Rh4Mg3Zr(01-18) surface (#166)
functional: ML-r2SCAN
vacuum work function: 4.26 eV

junction between InxAl1−xAs (x = 0.4375) and AlAs1−xPx (x = 0.25) (substrate: GaAs(110))
functional: ML-HSE06+SOC
remark: this method failed a lab check
band offset VBM(In0.4375Al0.5625As) − VBM(AlAs0.75P0.25): 0.55 eV

GaFeIr2(110) surface (#225)
functional: ML-r2SCAN
vacuum work function: 5.01 eV

PdGa2 (Fm-3m), (331) surface
functional: ML-r2SCAN
vacuum work function: 4.44 eV

bilayer CrSiS3
functional: ML-r2SCAN+rVV10
remark: this method failed a lab check
ideal work of separation: 0.270 J m-2

InCoCsF6 (#74)
functional: ML-r2SCAN+U
conduction-band effective mass: 0.60 m_0

I4/mmm Sr3Ti2O7(001) with a F-43m CdTe(110) overlayer
functional: ML-r2SCAN+rVV10 with HSE06 band edges
band offset VBM(CdTe) − VBM(Sr3Ti2O7): 1.19 eV

Pd3V4NbTa3CeO28 (#1)
functional: ML-r2SCAN
bulk elastic modulus: 65 GPa